{"compound": "ScCo7Sn16", "space_group": "C2/m", "method": "ML-r2SCAN", "G [GPa]": 42.6}
{"compound": "orthorhombic perovskite PrGaO3", "method": "ML-r2SCAN+U+rVV10", "G [GPa]": 92}
{"compound": "Ge7OsTe16", "space_group": "I-4", "method": "ML-r2SCAN+rVV10", "G [GPa]": 12.7}
{"compound": "Sr5Bi3F", "space_group": "I4/mcm", "method": "ML-r2SCAN+rVV10", "G [GPa]": 22.7}
{"compound": "Ra2Zn(PO4)2", "space_group": "P21/c", "method": "ML-r2SCAN", "G [GPa]": 22.2}
{"compound": "Sr3AgAl3", "space_group": "C2/m", "method": "ML-r2SCAN", "G [GPa]": 17.0}
{"compound": "RaGa2SnN4", "space_group": "Pna21", "method": "ML-r2SCAN", "G [GPa]": 65}
{"compound": "MgZn2BeO4", "space_group": "I-4", "method": "ML-r2SCAN+rVV10", "G [GPa]": 61}